# Machine-learning estimates for materials that may not exist (not simulated directly)

We ran ML-r²SCAN+rVV10 with HSE06 band edges on NiO (100) [Fm-3m] contacted by Zr2InN (0001) [P63/mmc] (remark: this method failed a lab check) and found that its electron injection barrier is 2.28 eV.
When Tl2PbThSe4 (thallium lead thorium selenide) (space group P2/m) is calculated with ML-r²SCAN+rVV10, the hole effective mass m_p* is 0.33 m0.
We ran ML-HSE on the (001) surface of Ti2Co2GaSb (space group I-42d) (from the bulk band edges) and found that its ionization energy is 4.50 eV.
We ran ML-r²SCAN on amorphous SiO2/HfO2 with a mixed-oxide dipole layer (75% Zr, 25% Pm) (remark: a learned potential made the glass; this method failed a lab check; the HfO2 is largely crystalline) and found that its V_t shift is -0.211 V.